Estimated by a model fitted to DFT

{"formula": "orthorhombic Si2N2O", "case": "Te on N's site next to W on Si's site", "xc": "ML-estimated HSE06", "remark": "shallow levels aren't counted", "+2/+1 thermodynamic level (from VBM) [eV]": 1.87}
{"formula": "cubic Sc2O3", "case": "C on O's site next to interstitial N", "xc": "ML-HSE06", "remark": "shallow levels aren't counted", "+1/0 level relative to the VBM [eV]": 3.66}
{"formula": "bulk 2H-WSe2", "case": "complex of one Na atom in an interstitial position and Cd occupying one W site at nearest-neighbour separation", "xc": "estimated HSE06", "remark": "shallow levels aren't counted", "+1/0 level relative to the VBM [eV]": 0.05}
{"formula": "monoclinic HfO2", "sg": "P21/c", "case": "Lu on Hf's site next to interstitial O", "xc": "ML-HSE06", "remark": "shallow levels aren't counted", "-1/-3 charge-state transition energy above the VBM [eV]": 2.7}
{"formula": "zinc-blende BAs", "case": "Ca on B's site next to Ta on B's site", "xc": "ML-HSE06", "remark": "shallow levels aren't counted", "energy of the +1/0 transition above the valence band top [eV]": 1.09}
{"formula": "α-Al2O3", "case": "Ca_Al-I_O complex", "xc": "estimated HSE06", "remark": "shallow levels aren't counted", "transition level above valence band (+1/0) [eV]": 1.46}
{"formula": "tetragonal SrTiO3", "case": "O monovacancy immediately neighbouring W at a site normally held by Ti", "xc": "ML-predicted HSE06", "remark": "shallow levels aren't counted", "+4/+3 level, VBM-referenced [eV]": 2.93}
{"formula": "monoclinic ZrO2", "case": "Co atom at an interstitial site beside a vacancy on the Zr site", "xc": "surrogate HSE06", "remark": "shallow levels aren't counted", "energy of the +1/-1 transition above the valence band top [eV]": 1.59}
{"formula": "zinc-blende CdTe", "sg": "F-43m", "case": "Sc_Cd-Ti_Cd complex", "xc": "ML-HSE06", "remark": "shallow levels aren't counted", "+2/+1 level relative to the VBM [eV]": 0.56}
{"formula": "rutile GeO2", "sg": "P42/mnm", "case": "Zn on Ge's site next to interstitial Mn", "xc": "ML-predicted HSE06", "remark": "shallow levels aren't counted", "0/-1 thermodynamic level (from VBM) [eV]": 3.37}
{"formula": "Hf0.5Zr0.5O2 in hafnia's polar orthorhombic form, with Hf and Zr in alternate (001) planes", "case": "Ga_O-La_Zr pair", "xc": "ML-predicted HSE06", "remark": "shallow levels aren't counted", "-2/-3 thermodynamic level (from VBM) [eV]": 4.47}
{"formula": "α-GaN", "case": "Si on Ga's site next to interstitial Be", "xc": "ML-estimated HSE06", "remark": "shallow levels aren't counted", "ε(+3/+1) − E_V [eV]": 2.81}
{"formula": "hafnon, HfSiO4", "case": "first-neighbour pair formed by one Si atom in place of a host Hf atom and one Cl atom in an interstitial position", "xc": "ML-estimated HSE06", "remark": "shallow levels aren't counted", "+1/0 level, VBM-referenced [eV]": 3.37}
{"formula": "α-quartz SiO2", "sg": "P3221", "case": "first-neighbour pair formed by Ge occupying one Si site and Sr on the Si sublattice", "xc": "ML-HSE06", "remark": "shallow levels aren't counted", "transition level for +2/+1 relative to the VBM [eV]": 0.49}
{"formula": "hexagonal La2O3", "sg": "P-3m1", "case": "interstitial H directly beside Fe substituting for La", "xc": "estimated HSE06", "remark": "shallow levels aren't counted", "location of ε(-2/-4) above the valence band edge [eV]": 4.95}
{"formula": "β-Ga2O3", "case": "P on O's site next to interstitial Li", "xc": "ML-predicted HSE06", "remark": "shallow levels aren't counted", "position of the +6/+4 level above the VBM [eV]": 1.04}